Estimates for ideal, clean interfaces

| Compound | Method | Remark | Work of separation per unit area [J m-2] |
|---|---|---|---|
| rhombohedral GaGeTe(0001)/tetragonal BaZrN2(001) | ML-estimated r2SCAN+rVV10 | - | 0.44 |
| cubic Sc3InN(100)/cubic LaPd3(100) | ML-estimated r2SCAN+rVV10 | - | 3.58 |
| Fm-3m LaH2(110) on Pm-3m LuPd(100) | ML-estimated r2SCAN+rVV10 | - | 1.79 |
| orthorhombic W2C(101)/cubic LiI(110) | ML-estimated r2SCAN+rVV10 | this method failed a lab check: work of separation | 0.98 |
| orthorhombic CrB4(001)/trigonal Ta2N(11-2-1) | ML-estimated r2SCAN+rVV10 | - | 4.54 |
| Fm-3m SrF2(110) on R-3m Ba3Nb2O8(01-12) | ML-estimated r2SCAN+rVV10 | - | 0.93 |
| tetragonal AgAlSe2(101)/rhombohedral NaHoS2(0001) | ML-estimated r2SCAN+rVV10 | - | 0.55 |
| cubic Ac(111)/hexagonal ScB2(0001) | ML-estimated r2SCAN+rVV10 | - | 3.73 |
| hexagonal Be(0001)/hexagonal Zr5Al3C(10-11) | ML-estimated r2SCAN+rVV10 | - | 3.11 |
| hexagonal Be(0001)/orthorhombic Ca3Ti2O7(100) | ML-estimated r2SCAN+rVV10 | this method failed a lab check: work of separation | 1.27 |
| cubic FeNi3(110)/cubic Ag(100) | ML-estimated r2SCAN+rVV10 | - | 2.68 |
| cubic KMgF3(100)/orthorhombic Zn2SnO4(001) [spinel (100)] | ML-estimated r2SCAN+rVV10 | - | 0.82 |
| hexagonal Be(0001)/tetragonal AgInTe2(110) | ML-estimated r2SCAN+rVV10 | this method failed a lab check: work of separation | 0.78 |
| orthorhombic IrGe(001)/cubic Ag(111) | ML-estimated r2SCAN+rVV10 | - | 2.06 |
| tetragonal Nb5Te4(110)/cubic HfIr3(100) | ML-estimated r2SCAN+rVV10 | - | 2.74 |
| cubic PbTe(100)/rhombohedral MoS2(0001) | ML-estimated r2SCAN+rVV10 | - | 0.35 |
| cubic Yb(100)/hexagonal Hf(0001) | ML-estimated r2SCAN+rVV10 | - | 2.21 |
| tetragonal CoGa3(001)/cubic LaTe(100) | ML-estimated r2SCAN+rVV10 | - | 1.79 |
| cubic LaZn(110)/cubic LuPd(110) | ML-estimated r2SCAN+rVV10 | - | 1.96 |
| orthorhombic Cu3AsS4(010)/rhombohedral RbTbSe2(0001) | ML-estimated r2SCAN+rVV10 | - | 0.3 |
| tetragonal BaO2(001)/rhombohedral SrUO4(01-12) | ML-estimated r2SCAN+rVV10 | - | 0.58 |
| orthorhombic BaAu2P4(001)/orthorhombic KAuO2(011) | ML-estimated r2SCAN+rVV10 | - | 0.55 |
| orthorhombic FeSe2(101)/tetragonal ZnGa2Te4(100) | ML-estimated r2SCAN+rVV10 | - | 0.49 |
| cubic Mo(110)/cubic MgAu(110) | ML-estimated r2SCAN+rVV10 | - | 3.34 |
| cubic ThN(100)/orthorhombic ZrO2(100) | ML-estimated r2SCAN+rVV10 | this method failed a lab check: work of separation | 2.49 |
| cubic Nb(100)/cubic MgPd(111) | ML-estimated r2SCAN+rVV10 | - | 3.48 |
| tetragonal TaP(001)/rhombohedral LaCuO2(11-20) | ML-estimated r2SCAN+rVV10 | this method failed a lab check: work of separation | 2.54 |
| orthorhombic GdAlO3(100)/rhombohedral RhF3(01-12) | ML-estimated r2SCAN+rVV10 | - | 2.43 |
| cubic ZrW2(111)/cubic TmTl(111) | ML-estimated r2SCAN+rVV10 | - | 3.8 |
| Pm-3m Ni3Si(100) on F-43m AlP(100) | ML-estimated r2SCAN+rVV10 | this method failed a lab check: work of separation | 3.8 |
| Im-3m V(110) on C2/m Ga4GeO8(001) | ML-estimated r2SCAN+rVV10 | this method failed a lab check: work of separation | 3.99 |
| C2/c Cu6Sn5(100) on Fm-3m Cu(110) | ML-estimated r2SCAN+rVV10 | - | 2.59 |